## Cu7Sr14As14P in Cmme
ML-r²SCAN results
minimum Drude plasma frequency over polarization directions: 0.37 eV